Surrogate-model predictions

When the (Si_{Zr} + Te_{O}) complex in monoclinic zirconium(IV) oxide in P21/c, no. 14 is calculated with estimated HSE06 (remark: shallow levels aren't counted), the transition level above valence band (+2/0) is 2.03 eV.
We ran surrogate HSE06 on Y on Si's site next to interstitial H in α-quartz SiO2 in P3221 (remark: shallow levels aren't counted) and found that its transition level above valence band (+2/+1) is 0.21 eV.
We ran surrogate HSE06 on Pt on Si's site next to interstitial vanadium (V, which isn't a vacancy) in diamond cubic Si in Fd-3m (remark: shallow levels aren't counted) and found that its transition level above valence band (+2/+1) is 0.04 eV.
We ran ML-estimated HSE06 on Si on Al's site next to Zn on La's site in rhombohedral LaAlO3 in R-3c (remark: shallow levels aren't counted) and found that its transition level above valence band (+1/0) is 0.44 eV.
We ran estimated HSE06 on the (Sc_{Si} + H_{i}) complex in 4H-carborundum (remark: shallow levels aren't counted) and found that its transition level above valence band (0/-2) is 2.62 eV.
We ran estimated HSE06 on the (Mo_{Ga} + Ti_{Ga}) complex in β-gallium sesquioxide in C2/m, no. 12 (remark: shallow levels aren't counted) and found that its transition level above valence band (+2/+1) is 2.76 eV.
We ran ML-HSE06 on Ba on Sn's site next to Li on Sn's site in alpha-SnO in P4/nmm (remark: shallow levels aren't counted) and found that its transition level above valence band (0/-1) is 0.17 eV.
When the (C_{O} + In_{Zn}) complex in wurtzite zinc monoxide in P63mc, no. 186 is calculated with ML-HSE06 (remark: shallow levels aren't counted), the transition level above valence band (+5/+3) is 0.04 eV.